Predictions of a model fitted to DFT for real and hypothetical materials (not first-principles results)

Compound	Functional	Remark	ΔE_f [eV atom⁻¹]
amorphous Ga5As69Sb11S15 (at.%)	ML-r2SCAN+D3	a learned potential made the glass	0.01